Estimates from a network trained on simulations for possibly hypothetical materials:

[ML-HSE06 + spin-orbit coupling] In0.4375Ga0.5625As0.9375Sb0.0625/Al0.5Ga0.5As heterojunction, (001) orientation, at the in-plane lattice constant of InP: estimated bandgap of In0.4375Ga0.5625As0.9375Sb0.0625 = 0.55 eV
[ML-HSE06 + spin-orbit coupling] In0.25Ga0.75As/In0.6875Al0.125Ga0.1875As on InP(001): estimated bandgap of In0.25Ga0.75As = 0.6 eV